Approximate values: calculated results with some random noise added.

[approximate dielectric-dependent hybrid with spin–orbit coupling] The valence band discontinuity ΔE_v (positive if higher in the first layer) for the β-Al1.25In0.25Ga0.5O3/β-Ga2O3 heterojunction on a (−201) β-Ga2O3 substrate (remark: this method failed a lab check: barrier for holes) is 0.04 eV.
In approximate PBE0, the metastable double donor level (2+/1+) above E_v associated with a C–Si defect pair (C_O–Si_Hf) in monoclinic HfO2 (P2_1/c, #14) is 3.99 eV.
Approximate HSE06 E_bind (neutral pair from neutral constituents, positive means attraction) for a Ge–vacancy defect pair (Ge_Zr–v_Zr) in monoclinic ZrO2 (remark: the host may rearrange around Ge_Zr–v_Zr(0); the host may rearrange around v_Zr(0); v_Zr can rearrange into a lower defect): 0.8 eV.
Using approximate r2SCAN+rVV10 with HSE06 band edges, we find that the valence band discontinuity ΔE_v (positive if higher in the bottom layer) for the ZrSSe/HfS2 vdW heterojunction (remark: this method failed a lab check: barrier for holes) is about -0.30 eV.
According to approximate HSE06, the double acceptor level (1−/2−) above E_v for a Cu–Si defect pair (Cu_Ga–Si_As) in zinc-blende GaAs (F-43m, #216) (remark: Cu_Ga–Si_As can rearrange into a lower defect) equals about 0.5 eV.
As for a S–F defect pair (S_C–F_i) in 4H-SiC, the metastable triple donor level (3+/2+) above E_v with approximate HSE06 comes out at 0.92 eV.
Approximate r²SCAN | Ga on Al's site next to Zr on Al's site in wurtzite AlN (P63mc) | E_bind (Ga_Al^0 + Zr_Al^0 ⇌ (Ga_Al-Zr_Al)^0, positive means attraction) | 0.1 eV
In this work, the E_bind (neutral pair from neutral constituents, positive means attraction) for Ag on Cd's site next to a vacancy of Cd in zinc-blende CdTe (F-43m) (remark: Ag_Cd–v_Cd can rearrange into a lower defect) at the approximate HSE06 level is 0.13 eV.
For vacancy-mediated Cl diffusion on the O sublattice in wurtzite BeO (q = +1) (remark: At the highest saddle the closed shell isn't the lowest electronic state), the 2D migration barrier in the (0 0 1) plane at the approximate r²SCAN level of theory is 5.43 eV.
Method: approximate HSE06 with spin–orbit coupling; property: energy change on segregation from the bulk; structure: B for Si in plane 1 (site 1, with 1 Ti, 1 Ge and 3 Si as neighbours) at a contact of amorphous Ti0.50(Si,Ge)0.50 on Si0.5Ge0.5, sample 18; value: -0.73 eV.
Method: approximate HSE06 with spin–orbit coupling; property: change in electron Schottky barrier height; structure: the Sn-for-Si substitution at plane 2, site 1 (4-fold coordinated by Si) in a-Co0.50Si0.50-on-Si contact sample 4; value: -0.1 eV.
The approximate r2SCAN with HSE06 band edges electron injection barrier for VAu2 on top of AlGaAs2(110) (remark: this method failed its lab check) is about 1.1 eV.
Q: What is the approximate r²SCAN interface segregation energy E_seg with respect to bulk Si for the Ge/Si(110) heterojunction with S on an interfacial Ge or Si site (1.59×10¹⁴ cm⁻²)? A: -0.28 eV.
If approximate r2SCAN (VASP, relaxed, k points: 3) is used for Si0.5Ge0.5 contacted by amorphous Ti0.50(Si,Ge)0.50 with boron substituted for germanium at site 5 of the film (adjacent to 2 Ti, 2 Ge and 2 Si, wide sample 9), the resulting energy change on segregation from the bulk is about 0.20 eV.
We consider the single-layer PbI2/TaSe2 interface (remark: this method failed a lab check: a barrier's change between two contacts, against spectra), for which the approximate r2SCAN+rVV10 with HSE06 band edges electron injection barrier is 1.23 eV.
The approximate r²SCAN value of the double acceptor level (1−/2−) above E_v for an O–F defect pair (O_F–F_i) in cubic CaF2 (remark: O_F–F_i(-2) is lower with its parts further apart) is 3.95 eV.
According to approximate r²SCAN, the interface segregation energy E_seg with respect to bulk Ge for substitutional Zn on Ge or Si sites at the Si0.5Ge0.5/Ge(001) interface (0.78×10¹⁴ cm⁻²) (remark: the alloy is an ordered stand-in) equals about 0.1 eV.
